A fitted model's guesses for possibly hypothetical materials (not calculations)

We ran ML-r2SCAN on orthorhombic Na1 Nb4 O17 P2 Tl3 (Ama2) and found that its mean electron mass is 1.61 electron masses.

We ran ML-HSE06 + SOC on AlGaAs (43.75% Al)/InAlP (50% In) on a (001) GaAs substrate (remark: this method failed a lab check) and found that its hole barrier from the first layer into the second is 0.53 eV.

When C2/c Cu6Sn5(001) on F-43m AlP(110) is calculated with ML-r²SCAN+rVV10 with HSE06 band edges (remark: this method failed a lab check), the electron barrier is 0.86 eV.

We ran ML-r²SCAN+rVV10 on monoclinic Al2 As1 Cs1 S9 (C2/c) and found that its hole mass is 4.8 m_e.